Predictions of a model fitted to DFT

ML-r2SCAN run on SrSeO₃ (Cc) (remark: without LO-TO splitting) finished: top zone-centre optical mode = 815 1/cm